Estimates from a network trained on simulations for real and hypothetical materials

Task: estimate the ML model of a learned potential result for amorphous Si82Sr16Ti2 oxide.
Answer: mass per unit volume 2.57 g cm⁻³

Q: What does ML-r2SCAN give for SrNa5FrCl8 (space group P21)?
A: The ΔEf is -2.25 eV/atom.

Task: estimate the ML-r2SCAN+rVV10 result for amorphous germanium silicon yttrium oxide (Si/(Ge+Si+Y) = 0.29, Y/(Ge+Si+Y) = 0.22) (remark: a learned potential made the glass).
Answer: density (d) 3.85 g cm⁻³

Task: estimate the ML-r2SCAN result for SnTi2SrO6 (space group Pmc21) (temperature: 300).
Answer: direction-averaged phonon thermal conductivity of the isotopically pure crystal at 300 K from the Boltzmann transport equation with r2SCAN 2.77 W/m-K